Surrogate-model predictions for known or invented materials

## NbIn2Ca2N5 (space group Pna2_1)
ML-DFT (r2SCAN) results
formation energy from the elements: -0.8 eV/atom